ML estimates for materials that may not exist

With ML-r²SCAN+rVV10, we obtain for CeScSe3 (space group P2_1/m) (T = 300 K) a lattice component of thermal conductivity (κl) of 1.9 W/m·K.
Calculations on GaSnO3 (space group P-31m) (T = 300 K) with ML-r2SCAN yield a lattice component of thermal conductivity (κl) of 17 W/m·K.
Calculations on TlCdInF6 (space group P-31c) (T = 300 K) with ML-r2SCAN yield a lattice component of thermal conductivity (κl) of 0.7 W/m·K.
Calculations on CeYPaO6 (space group Cc) (at 300 K) with ML-r2SCAN yield a lattice component of thermal conductivity (κl) of 4 W/m·K.
Calculations on Gd3Y2Al2Ga3O15 (space group R3m) (T = 300 K) with ML-r2SCAN yield a lattice component of thermal conductivity (κl) of 4 W/m·K.
With ML-r²SCAN+U, we obtain for CoMnP2O7 (space group P1) (T = 300 K) a lattice component of thermal conductivity (κl) of 1.9 W/m·K.
Calculations on CaLaCuSe2S (space group Cmcm) (T = 300 K) with ML-r2SCAN yield a lattice component of thermal conductivity (κl) of 1.6 W/m·K.
Calculations on BaGaAlSe4 (space group P4/nbm) (at 300 K) with ML-r²SCAN+rVV10 yield a lattice component of thermal conductivity (κl) of 2.8 W/m·K.
With ML-r2SCAN, we obtain for gold(III) phosphate (space group C2/c) (T = 300 K) a lattice component of thermal conductivity (κl) of 11 W/m·K.
With ML-r2SCAN, we obtain for MgSe2 (space group Cmce) (at 300 K) a lattice component of thermal conductivity (κl) of 4 W/m·K.
With ML-r²SCAN+rVV10, we obtain for palladium dioxide (space group Pnma) (T = 300 K) a lattice component of thermal conductivity (κl) of 72 W/m·K.
Calculations on Si3O4 (space group P42/mbc) (at 300 K) with ML-r2SCAN yield a lattice component of thermal conductivity (κl) of 19 W/m·K.
With ML-r²SCAN+rVV10, we obtain for CsAsBr4 (space group I4) (at 300 K) a lattice component of thermal conductivity (κl) of 0.4 W/m·K.
With ML-r2SCAN, we obtain for CaGa2TiO6 (space group R3) (T = 300 K) a lattice component of thermal conductivity (κl) of 4 W/m·K.
With ML-r2SCAN, we obtain for Nd2CdTiO6 (space group P21/c) (at 300 K) a lattice component of thermal conductivity (κl) of 3.2 W/m·K.
With ML-r²SCAN+rVV10, we obtain for Cu2MgSnTe4 (space group I-42m) (T = 300 K) a lattice component of thermal conductivity (κl) of 6 W/m·K.